Output of a DFT surrogate for known or invented materials (not calculations):

Q: What does ML-r2SCAN+rVV10 shifted to the HSE06 gap give for SrLaCuTe<sub>2</sub>Se in Pmc2<sub>1</sub>?
A: The Δn (long-wavelength limit) is 0.072.